All results below come from a machine-learned surrogate that estimates what the named method would give; none is a calculation or measurement. Some random noise has been added.

Q: What is the surrogate HSE06 neutral complex binding energy for the nearest-neighbour pair of an interstitial Cr atom and the Mn interstitial in zircon, ZrSiO4? A: 0.7 eV.
For a defect pair in HfSiO4 (I41/amd) with one Al atom in place of a host Hf atom next to a single Zn interstitial, the binding energy (energy released when two neutral defects form a neutral pair) at the surrogate HSE06 level of theory is about 6.4 eV.
Surrogate HSE06 pair binding energy for the 1NN complex of interstitial Hf with an interstitial Nb atom in WSe2 (P63/mmc) (remark: all defects neutral): 1.1 eV.
For reference, the surrogate HSE06 binding energy for the nearest-neighbour configuration of the Au_Zr substitutional defect and a single Mg atom replacing Hf in HfZrO4 (remark: all defects neutral) is about 0.6 eV.
Going by surrogate HSE06, the pair stabilization energy (energy saved by combining two neutral defects into a neutral complex) for the Hf-on-Te substitution adjacent to a single Ta adatom in monolayer MoTe2 should be about 1.3 eV.
At the surrogate HSE06 level, the neutral complex binding energy for rock-salt MgO with substitutional Bi on the O site sitting right next to an extra Ti atom between lattice sites is 6.6 eV.
At the surrogate HSE06 level, the neutral-pair binding energy for the Mo-on-B substitution and a vacant N site side by side in BN (F-43m) is 3.8 eV.
For a system consisting of Si on the O sublattice as a nearest neighbour of an extra N atom between lattice sites in GeO2 (P42/mnm), the surrogate HSE06 complex binding energy (sum of the two neutral formation energies minus that of the neutral pair) is 6.1 eV.
The table lists the surrogate HSE06 defect-defect binding energy for a defect pair in θ-Al2O3 with S occupying one O site next to the B interstitial (remark: all defects neutral) as about -0.5 eV.
The surrogate HSE06 binding energy (separated minus paired, all defects neutral) for the Pt-on-Sn substitution and Cd on the Sn sublattice in adjacent positions in the litharge-type SnO lattice is 0.5 eV.
The table lists the surrogate HSE06 defect-pair binding energy (all species neutral, positive for attraction) for the P_O substitutional defect in the first coordination shell of the Sc_i defect in hexagonal La2O3 as 3.69 eV.
At the surrogate HSE06 level, the neutral-state binding energy for the first-neighbour pair formed by Ni on the B sublattice and S occupying one N site in bulk hexagonal BN is 2.84 eV.
